Every entry in this file is a machine-learned estimate of what the listed functional would return, not a calculated or measured result. Some random noise has been added.

The predicted association energy for neutral pair from neutral constituents (positive means attraction) for the (Sr_B–Se_As) defect complex in cubic BAs, using estimated HSE06, is about 2.8 eV.
As for a vacancy of Zn next to Ag on Zn's site in zinc-blende ZnSe (F-43m), the Eb (neutral defects, positive if bound) with estimated HSE06 comes out at 0.04 eV.
System: the B_i–P_Zn complex in wurtzite zinc oxide (P6_3mc); functional: estimated HSE06; complex binding energy (neutral defects, positive = bound): 1.7 eV.
Result for Cu at an interstitial site neighboring a Re dopant on a Hf site in ordered Hf0.5Zr0.5O2 (Pc, modeled as an ordered alloy), estimated HSE06 level, association energy (neutral defects, isolated defects minus complex): 4.1 eV.
The estimated HSE06 value of the binding energy of the complex for neutral pair from neutral constituents (positive means attraction) for a defect pair of a chlorine interstitial and hydrogen incorporated on the sulfur sublattice in 2H-WS2 is about 3.54 eV.
